ML estimates:

Crystal	Space group	Case	Theory	Remark	Result
Li4TaNb3O12	R3	W at the Ta position	ML-DD-RSH-CAM	further charges may be stable	transition level below conduction band (+1/0) 1.34 eV
(100)-oriented BiPaO4 surface	Pnna	from the bulk band edges	ML-r2SCAN	-	electron affinity 3.04 eV